Estimates from a network trained on simulations for known or invented materials (not first-principles results)

With ML-HSE06 hybrid DFT, we obtain for C17H19ClN2S (31-1) (Pc) (from the bulk band edges) a VBM depth below vacuum of 6.01 eV.